At the ML-r2SCAN with HSE06 band edges level, a MgEr/InAlP<sub>2</sub>(110) stack (remark: this method failed a lab check; 4f levels left out) shows a φ<sub>Bn</sub> of 0.87 eV.
According to ML-r2SCAN with HSE06 band edges, a Ni<sub>3</sub>Sn<sub>4</sub>/AlGaN<sub>2</sub>(0001) stack (remark: this method failed a lab check) has a φ<sub>Bn</sub> of 1.71 eV.
According to ML-r2SCAN with HSE06 band edges, CuAl on ZnS(001) (remark: this method failed a lab check) has a φ<sub>Bn</sub> of 1.12 eV.
According to ML-r2SCAN with HSE06 band edges, TiSb2 on BP(110) (remark: this method failed a lab check) has a φ<sub>Bn</sub> of 1.19 eV.